Surrogate-model predictions for materials that may not exist (not calculations)

With ML-r2SCAN+rVV10 with HSE06 band edges, we obtain for tetragonal Cs$_{2}$HgO$_{2}$(101) covered by cubic In$_{2}$O$_{3}$(100), coincidence cell 2 a valence band offset of In$_{2}$O$_{3}$ with respect to Cs$_{2}$HgO$_{2}$ of -0.86 eV. With ML-r2SCAN+rVV10 with HSE06 band edges, we obtain for cubic C(110) covered by cubic Mg$_{2}$Ge(111) a valence band offset of Mg$_{2}$Ge with respect to C of 0.94 eV. With ML-r2SCAN+rVV10 with HSE06 band edges, we obtain for triclinic HfZrO$_{4}$(101) [baddeleyite (-101)] covered by hexagonal WS$_{2}$(0001) a valence band offset of WS$_{2}$ with respect to HfZrO$_{4}$ of 1.87 eV. Calculations on zircon-type HfSiO$_{4}$(100) covered by trigonal SnSe$_{2}$(0001) with ML-r2SCAN+rVV10 with HSE06 band edges yield a valence band offset of SnSe$_{2}$ with respect to HfSiO$_{4}$ of 2.63 eV. Calculations on rhombohedral Al$_{2}$O$_{3}$(01$\bar{1}$2) covered by orthorhombic InS(100) with ML-r2SCAN+rVV10 with HSE06 band edges yield a valence band offset of InS with respect to Al$_{2}$O$_{3}$ of 1.45 eV. Calculations on tetragonal AlGaAs$_{2}$(112) [zincblende (110)] covered by tetragonal BaHI(001) with ML-r2SCAN+rVV10 with HSE06 band edges yield a valence band offset of BaHI with respect to AlGaAs$_{2}$ of -0.80 eV. Calculations on SiC(110) [F$\bar{4}$3m] covered by C54 RuAl$_{2}$(001) with ML-r2SCAN+rVV10 with HSE06 band edges yield a valence band offset of RuAl$_{2}$ with respect to SiC of 1.92 eV. Calculations on mullite-type Bi$_{2}$Al$_{4}$O$_{9}$(010) covered by rhombohedral RbErS$_{2}$(10$\bar{1}$4) with ML-r2SCAN+rVV10 with HSE06 band edges (remark: 4f levels left out) yield a valence band offset of RbErS$_{2}$ with respect to Bi$_{2}$Al$_{4}$O$_{9}$ of 1.55 eV. Calculations on B1 LiF(100) covered by tetragonal PbTiO$_{3}$(100) with ML-r2SCAN+rVV10 with HSE06 band edges yield a valence band offset of PbTiO$_{3}$ with respect to LiF of 3.83 eV. With ML-r2SCAN+rVV10 with HSE06 band edges, we obtain for tetragonal KAlF$_{4}$(001) covered by monoclinic In$_{2}$Ge$_{2}$O$_{7}$(110) a valence band offset of In$_{2}$Ge$_{2}$O$_{7}$ with respect to KAlF$_{4}$ of 0.23 eV. With ML-r2SCAN+rVV10 with HSE06 band edges, we obtain for orthorhombic SrSi$_{6}$N$_{8}$(100) covered by α-Li$_{3}$N(11$\bar{2}$0) a valence band offset of Li$_{3}$N with respect to SrSi$_{6}$N$_{8}$ of 1.24 eV. Calculations on tetragonal Ba$_{2}$SnO$_{4}$(001) covered by tetragonal Ba$_{2}$CaWO$_{6}$(001), coincidence cell 2 with ML-r2SCAN+rVV10 with HSE06 band edges yield a valence band offset of Ba$_{2}$CaWO$_{6}$ with respect to Ba$_{2}$SnO$_{4}$ of -0.28 eV. Calculations on R-3m KDyS2(10-11) on P42/mnm SnO2(101), fit 3 with ML-r2SCAN+rVV10 with HSE06 band edges (remark: 4f levels left out) yield a valence band offset of KDyS$_{2}$ with respect to SnO$_{2}$ of 1.97 eV. Calculations on P63mc AlN(0001)B on R-3c Ga2O3(0001) with ML-r2SCAN+rVV10 with HSE06 band edges yield a valence band offset of AlN with respect to Ga$_{2}$O$_{3}$ of 1.32 eV. Calculations on tetragonal Ga$_{2}$Te$_{5}$(121) covered by tetragonal HgCdTe$_{2}$(112) [zincblende (110)] with ML-r2SCAN+rVV10 with HSE06 band edges yield a valence band offset of HgCdTe$_{2}$ with respect to Ga$_{2}$Te$_{5}$ of 0.34 eV. With ML-r2SCAN+rVV10 with HSE06 band edges, we obtain for Immm RbO(001) on Fm-3m SnTe(111) a valence band offset of RbO with respect to SnTe of -0.54 eV.